Properties predicted by machine learning for known or invented materials (not simulated directly)

According to ML-r²SCAN+rVV10, Ca2GeO4(100) [Pnma] with a Sc2C(10-10) [P-3m1] overlayer (remark: this method failed a lab check) has an ideal work of separation (W_sep) of 1.66 J/m².

At the ML-r²SCAN+rVV10 level, PtCoO2(01-12) [R-3m] with a TaSb2(001) [C2/m] overlayer (remark: this method failed a lab check) shows an ideal work of separation (W_sep) of 2.88 J/m².